Machine-learning estimates, not calculations

- 2H-WSe<sub>2</sub> in P6<sub>3</sub>/mmc, hexagonal, defect pair of a Zn dopant on a W site and a Mn interstitial (Zn<sub>W</sub>–Mn<sub>i</sub>): surrogate DFT-HSE06 (remark: shallow levels aren't counted) charge-state transition level (-/2-) referenced to the VBM 1.12 eV